monoclinic Zr2MoO7 (space group C2/c, No. 15)
functional: ML-r2SCAN+rVV10
conduction-band effective mass: 2.44 m_e

orthorhombic Ag2MgF4 (space group Cmmm, No. 65)
functional: ML-r2SCAN
conduction-band effective mass: 0.54 m_e

monoclinic In2P2S6 (space group P2_1/m, No. 11)
functional: ML-r2SCAN
conduction-band effective mass: 0.44 m_e

tetragonal NaClF4 (space group I4/mcm, No. 140)
functional: ML-r2SCAN
conduction-band effective mass: 1.34 m_e

monoclinic HgCdBe3Se5 (space group P2_1, No. 4)
functional: ML-r2SCAN+rVV10
conduction-band effective mass: 0.220 m_e

orthorhombic HgZn2Se3 (space group Fdd2, No. 43)
functional: ML-r2SCAN
conduction-band effective mass: 0.084 m_e

rhombohedral TiV2O7 (space group R-3, No. 148)
functional: ML-r2SCAN+U
conduction-band effective mass: 1.11 m_e

CaCd(SeO3)2 (space group C2/c)
functional: ML-r2SCAN
conduction-band effective mass: 1.81 m_e

C17H40N8O10 (space group C2)
functional: ML-r2SCAN+rVV10
conduction-band effective mass: 8.4 m_e

monoclinic Ba3MgZr2Hg2S10 (space group Cc, No. 9), carriers: electrons
functional: ML-HSE06 with spin-orbit coupling where it matters, over all directions
conduction-band effective mass: 0.72 m_e

orthorhombic Al2GeO5 (space group Imm2, No. 44)
functional: ML-r2SCAN+U
conduction-band effective mass: 0.41 m_e

rhombohedral Cu4Co3RhO8 (space group R-3m, No. 166)
functional: ML-r2SCAN+U
conduction-band effective mass: 0.92 m_e

monoclinic Ca3MgTe4O16 (space group P2, No. 3)
functional: ML-r2SCAN
conduction-band effective mass: 0.56 m_e

monoclinic C8H14O2N2 (space group Cc, No. 9)
functional: ML-r2SCAN
conduction-band effective mass: 3.8 m_e

orthorhombic Ca3AsN
functional: ML-r2SCAN
conduction-band effective mass: 0.45 m_e

monoclinic C6H5Ag2FO5S (space group P2_1/c, No. 14)
functional: ML-r2SCAN+rVV10
conduction-band effective mass: 2.9 m_e

monoclinic InZrSbO6 (space group C2/m, No. 12)
functional: ML-r2SCAN+rVV10
conduction-band effective mass: 0.40 m_e

monoclinic K2BaPuS4 (space group P2/m, No. 10)
functional: ML-r2SCAN+rVV10
conduction-band effective mass: 9.8 m_e

cubic Cs2TlSb (space group Fm-3m, No. 225)
functional: ML-r2SCAN+rVV10
conduction-band effective mass: 0.40 m_e

monoclinic CuHf2F11 (space group C2/c, No. 15)
functional: ML-r2SCAN
conduction-band effective mass: 5.6 m_e

RbHoMo2O8 (space group P4/nnc)
functional: ML-r2SCAN
conduction-band effective mass: 2.11 m_e

monoclinic Cr(BF4)2 (space group C2/m, No. 12)
functional: ML-r2SCAN+U
conduction-band effective mass: 12.1 m_e

trigonal PtAuSbO6 (space group P-31c, No. 163)
functional: ML-r2SCAN
conduction-band effective mass: 1.29 m_e

orthorhombic Rb2AgCl3 (space group Pnma, No. 62)
functional: ML-r2SCAN+rVV10
conduction-band effective mass: 0.46 m_e